Surrogate-model predictions

- tetragonal YSi$_2$(001)/tetragonal CsN$_3$(100) junction: estimated r2SCAN+rVV10 (remark: this method failed a lab check: work of separation) work of separation per unit area 0.39 J/m^2
- P213 RuSi(100) on Pnma SrGd2O4(001): estimated r2SCAN+rVV10 work of separation per unit area 1.48 J/m^2
- cubic LaSn$_3$(100)/hexagonal Ti$_2$GaN(0001) junction: estimated r2SCAN+rVV10 work of separation per unit area 3.43 J/m^2
- Fe2P-structured Pd$_2$Si(11−21) covered by Ca(111): estimated r2SCAN+rVV10 (remark: this method has passed no lab check, and failed one on pairs that react) interface separation energy 2.39 J/m^2